{"formula": "NdSF", "sg": "P4/nmm", "xc": "ML-r2SCAN meta-GGA", "remark": "4f levels left out", "r²SCAN bandgap excluding SOC [eV]": 1.62}
{"formula": "Sn2ZrO6", "sg": "P-31m", "xc": "ML-r2SCAN meta-GGA", "r²SCAN bandgap excluding SOC [eV]": 3.69}